| Formula | Space group | Method | Reflectivity for light of wavelength 650 nm [%] |
|---|---|---|---|
| MgMn₂Al₂ | P4/mbm | ML-r²SCAN | 62.5 |
| AuPtRhSc | F4̄3m | ML-r²SCAN | 55.8 |
| SrAuSn₄ | Cmcm | ML-r²SCAN | 68.9 |
| Ni5SiS2 | I4/mmm | ML-r2SCAN+rVV10 | 61.5 |
| Sc₉CoSb₂Ru₅ | Immm | ML-r²SCAN | 47.8 |
| CsCoH₃ | Pm3̄m | ML-r²SCAN | 13.5 |
| ZrCu4In | F-43m | ML-r²SCAN | 72.0 |
| PdIn₄ | P4/mmm | ML-r²SCAN | 75.1 |
| thorium diarsenide (ThAs₂) | P1 | ML-r²SCAN | 45.7 |
| Sr₁₀In₃AgPt₂ | C2/c | ML-r²SCAN | 58.1 |
| Ta₂RuB₂ | P4/mnc | ML-r²SCAN | 53.0 |
| La₃Pd₄P₄ | Immm | ML-r²SCAN | 41.8 |